# A fitted model's guesses for materials that may not exist (not calculations)

1. Al3Cu2AsO9 [I-4]: ML-r²SCAN predicted derivative of the band gap with respect to ln V -0.32 eV